# Machine-learning estimates for known or invented materials (not first-principles results)

1. NiGa/AlP(001): ML-DFT-r2SCAN interface energy 1.02 J m-2
2. ZrTe3 on GaN(000-1): ML-DFT-r2SCAN interface energy 1.10 J m-2
3. Pt5Ga3/Cd2SeTe(110): ML-DFT-r2SCAN interface energy 0.75 J m-2
4. ScRu/Cd2SeTe(001): ML-DFT-r2SCAN interface energy -0.67 J m-2